Estimates from a network trained on simulations for known or invented materials (not calculations)

Compound & Symmetry & Method & Electron band mass [m₀] \\
\hline
C3H3F3N4 & P1, no. 1 & ML-r2SCAN+rVV10 & 4 \\